Estimates, from a fitted model

For each compound: ML-estimated hardness [GPa]; ML-estimated polycrystalline Young's modulus [gigapascals]
ScSi12: 9.1 141
SmCuSnS3: 2.16 70
LiCr4Ga2N5: 9.8 231
SrZnGe: 3.04 84
Si2NiRh5B2: 9.4 235
Nb4O: 6.2 220
LaTeMoW: 4.06 112
Tb3Hg: 1.35 64
NiGeS: 7.0 165
TbMg2Sb2: 3.33 79
ErH3: 6.9 135
Hf4N3: 15.3 339
CeCu2Si0.85Ge1.15: 5.1 156
Eu2CuGe4O12: 7.8 103
CoMn (space group Pm-3m, No. 221): 4.21 231
GdAl2N3: 14.2 240
Al2NiSe4: 2.99 55
Zr0.98N0.02B12: 29.6 452
KVH2O4: 1.82 34.5
CeSr2Ge2: 2.97 67
CaAu0.02Tl2.98: 0.70 35.6
ZrNb4C5: 24.1 473
NaSi0.52Ge0.48: 2.02 30.1
MnAl5FeCoCuPd (space group Pm-3m, No. 221): 6.1 180
FeN4: 5.0 96
Si2Ru: 12.4 274
HfCu5Ge2: 4.65 150
DySe: 2.35 92
BrCrVMoW: 5.6 155
Gd2.985Nd0.015Sc1.99Cr0.01Ga3O12: 11.7 193
HfNbTaNaVC5: 19.5 339
TeNbMnTi: 5.3 146